Estimates for ideal, clean interfaces

{"compound": "Rh(111)/W-terminated WC(0001) stack", "method": "ML-r2SCAN+rVV10", "remark": "this method has passed no lab check, and failed one on pairs that react", "interfacial work of separation [J m⁻²]": 5.76}
{"compound": "film of Cu3Sn(021) [Pmmn] on SiTe2(0001) [P-3m1]", "method": "ML-r2SCAN+rVV10", "interfacial work of separation [J m⁻²]": 0.91}
{"compound": "P63/mmc VP(10-10) on Pm-3m CoAl(100)", "method": "ML-r2SCAN+rVV10", "interfacial work of separation [J m⁻²]": 4.95}
{"compound": "film of Re(0001) [P63/mmc] on SrPd2(111) [Fd-3m]", "method": "ML-r2SCAN+rVV10", "interfacial work of separation [J m⁻²]": 2.64}
{"compound": "Tl(0001)/Ta-terminated Ta2B(001) stack", "method": "ML-r2SCAN+rVV10", "remark": "this method has passed no lab check, and failed one on pairs that react", "interfacial work of separation [J m⁻²]": 2.09}
{"compound": "P42/n Nb3Si(100) on R-3 MgPdF6(01-12)", "method": "ML-r2SCAN+rVV10", "remark": "this method failed a lab check: work of separation", "interfacial work of separation [J m⁻²]": 5}
{"compound": "film of HoHg(111) [Pm-3m] on B6O(10-11) [R-3m]", "method": "ML-r2SCAN+rVV10", "remark": "this method failed a lab check: work of separation", "interfacial work of separation [J m⁻²]": 3.51}
{"compound": "Cmcm NbB(010) on Im-3m W(110)", "method": "ML-r2SCAN+rVV10", "interfacial work of separation [J m⁻²]": 5.12}
{"compound": "film of NiSb2(010) [Pnnm] on Cu2SiS3(010) [Cc]", "method": "ML-r2SCAN+rVV10", "remark": "this method failed a lab check: work of separation", "interfacial work of separation [J m⁻²]": 0.98}
{"compound": "P63/mmc Re(0001) on Fddd TiSi2(010)", "method": "ML-r2SCAN+rVV10", "interfacial work of separation [J m⁻²]": 4.79}
{"compound": "film of Ba4Ta2O9(0001) [P63/m] on HfS2(0001) [P-3m1]", "method": "ML-r2SCAN+rVV10", "interfacial work of separation [J m⁻²]": 0.3}
{"compound": "Pt(001)/Zr-terminated CaZrO3(010) stack", "method": "ML-r2SCAN+rVV10", "remark": "this method failed a lab check: a work of adhesion's change between two substrates", "interfacial work of separation [J m⁻²]": 1.85}
{"compound": "I4/mcm V5Si3(100) on I-42d SiO2(001)", "method": "ML-r2SCAN+rVV10", "remark": "this method failed a lab check: work of separation", "interfacial work of separation [J m⁻²]": 3.16}
{"compound": "film of NaErS2(10-11) [R-3m] on YOF(0001) [R-3m]", "method": "ML-r2SCAN+rVV10", "interfacial work of separation [J m⁻²]": 0.5}
{"compound": "film of BaPdS2(010) [Cmcm] on InGaN2(110) [Pmc21] [wurtzite (10-10)]", "method": "ML-r2SCAN+rVV10", "interfacial work of separation [J m⁻²]": 1.6}
{"compound": "Fm-3m LaH2(111) on P6/mmm LaZn5(10-10)", "method": "ML-r2SCAN+rVV10", "interfacial work of separation [J m⁻²]": 1.61}